Neural-network predictions for known or invented materials (not simulated directly)

formula & space group & functional & remark & result \\
\hline
orthorhombic Si$_{5}$H$_{8}$ClPO$_{3}$ & P2$_{1}$2$_{1}$2$_{1}$, No. 19 & ML-r2SCAN+rVV10 & - & hole eff. mass 4.9 m₀ \\
interface between Pt(111) and ZnO(11−20) & - & ML-r2SCAN+rVV10 with HSE06 band edges & - & n-type barrier height 0.63 eV \\
MgAl4Cd2B2Se8S4 & Fd-3m & ML-r2SCAN meta-GGA & - & hole eff. mass 2.04 m₀ \\
Fm-3m Ni(110) on Pm-3m Sr3BiN(110) & - & ML-r2SCAN+rVV10 with HSE06 band edges & this method failed a lab check & n-type barrier height 0.47 eV \\